Estimates for ideal, clean interfaces

crystal; functional; remark; work of separation W_sep [J/m^2]
Pm-3m TbZn(100) on Fm-3m Co2MnGe(100); ML-estimated r2SCAN+rVV10; -; 3.98
V(110) on Ni2B(112) (CuAl2 structure); ML-estimated r2SCAN+rVV10; this method has passed no lab check, and failed one on pairs that react; 5.41
F-43m YNiBi(110) covered by Fm-3m TaN(100); ML-estimated r2SCAN+rVV10; this method failed a lab check: work of separation; 1.8
Fm-3m NiO(100) covered by I4/mmm Cs2HgO2(001); ML-estimated r2SCAN+rVV10; -; 0.4
Pm-3m CoAl(100) covered by Fm-3m LuS(100); ML-estimated r2SCAN+rVV10; -; 3.25
Pm-3m LaPb3(111) covered by Fm-3m Pd(111); ML-estimated r2SCAN+rVV10; -; 2.98
Fm-3m Co2FeAl(111) covered by P63/m Nb3Se4(10-10); ML-estimated r2SCAN+rVV10; -; 2.36
Fd-3m MgAl2O4(100) covered by Fm-3m RbH(100); ML-estimated r2SCAN+rVV10; -; 1.53
I4/mmm NbPd3(112) covered by Pm-3m RuAl(111); ML-estimated r2SCAN+rVV10; -; 4.25
Fddd TiSi2(001) covered by P6/mmm YGa2(11-20); ML-estimated r2SCAN+rVV10; -; 2.56
Pnma SrNbO3(010) on P4/nmm LaOBr(001); ML-estimated r2SCAN+rVV10; this method failed a lab check: work of separation; 0.87
R-3m SmSI(0001) covered by Cmcm HfTe5(010); ML-estimated r2SCAN+rVV10; this method failed a lab check: work of separation; 0.17
Pm-3n Nb3Ge(111) covered by P21/m TaSe3(10-1); ML-estimated r2SCAN+rVV10; -; 2.37
Pm-3m NdCd(110) on Ama2 Sr2GeSe4(010); ML-estimated r2SCAN+rVV10; this method failed a lab check: work of separation; 1.33
Tl(0001)/B-ended MgB2(10−14) interface; ML-estimated r2SCAN+rVV10; this method has passed no lab check, and failed one on pairs that react; 1.13
P-6m2 WC(10-10) covered by I4/mmm SrGa4(112); ML-estimated r2SCAN+rVV10; -; 2.45
Pnma MgB4(001) on P-4m2 Si3Ge(110) [diamond structure (100)]; ML-estimated r2SCAN+rVV10; -; 2.44
Immm RbO(001) covered by I-42d AgAlS2(101); ML-estimated r2SCAN+rVV10; -; 0.36
I4/mcm Hf2Si(211) covered by Im-3m Ta(110); ML-estimated r2SCAN+rVV10; -; 4.58
Fm-3m Co2MnSi(111) on I41md NbAs(101); ML-estimated r2SCAN+rVV10; -; 3.6
Immm V3B4(001) on I41/amd Sn(110); ML-estimated r2SCAN+rVV10; -; 3.08
Pnma SrCO3(100) covered by Fm-3m Cu(111); ML-estimated r2SCAN+rVV10; this method failed a lab check: work of separation; 0.68
P63/mcm Ti5Si3(10-10) covered by Imm2 Cu2SnTe3(010); ML-estimated r2SCAN+rVV10; -; 2.18
P6/mmm ThNi2(10-11) covered by P63/mmc Er(0001); ML-estimated r2SCAN+rVV10; -; 2.95